{"formula": "Sr4YbCr2O6Te2", "sg": "P-4m2", "case": "neutral Yb vacancy, Yb-rich", "xc": "ML-r2SCAN", "formation energy [eV]": 4.71}
{"formula": "YCu4Si8", "sg": "I4/mmm", "case": "neutral yttrium vacancy, Y-rich growth conditions", "xc": "ML-r2SCAN", "formation energy [eV]": 2.80}
{"formula": "Cu6GeTe6", "sg": "P4/nmm", "case": "neutral tellurium vacancy, Te-rich growth conditions", "xc": "ML-r²SCAN+rVV10", "formation energy [eV]": 1.32}
{"formula": "YCuGa4", "sg": "Cmcm", "case": "neutral Y vacancy, Y-rich", "xc": "ML-HSE06", "formation energy [eV]": 2.46}